Compound; Space group; Case; Functional; Remark; Result
ReO3/3C-SiC(100) interface; -; -; ML-r2SCAN with HSE06 band edges; this method failed a lab check; electron barrier 0.49 eV
glassy (GeO2)0.391(SiO2)0.302(Ta2O5)0.117(HfO2)0.19; -; -; ML-r2SCAN+rVV10; a learned potential made the glass; Young's modulus 68 GPa
MgSe (magnesium selenide); Pnma; migration of the Se vacancy, ion charge: -2, path: the easiest; ML-HSE06 on a learned potential's paths; -; migration barrier 1.01 eV
PdSO3; P21/m; N on O's site; ML-DD-RSH-CAM; further charges may be stable; transition level above valence band (+1/0) 0.82 eV
PbSnAt4; P2/m; H_i center; ML-r2SCAN with HSE06 band edges; further charges may be stable; transition level above valence band (+1/0) 0.81 eV
tetragonal BaTiO3(110) covered by Co2Si(001); -; -; ML-r2SCAN+rVV10 with HSE06 band edges; this method failed a lab check; electron barrier 0.03 eV
KMgZr4SeO2; P31m; -; ML-HSE; -; estimated band gap 0.00 eV
La2Ge2S; R-3m; -; ML-r2SCAN+rVV10; -; plasma frequency 3.56 eV
InN(11-20) covered by TaB2(0001); -; -; ML-r2SCAN+rVV10 with HSE06 band edges; this method failed a lab check; electron barrier -0.87 eV
h-BN monolayer contacted by Sb(01-12); -; -; ML-r2SCAN+rVV10 with HSE06 band edges; this method failed a lab check; electron barrier 3.00 eV
Ga3Si on top of a-HfO2; -; -; ML-r²SCAN; a learned potential made the glass; unrelaxed work of separation 1.13 J/m²
BeGa2Ge2O8; I41/acd; (110) surface; ML-r²SCAN; -; surface energy 1.43 J/m²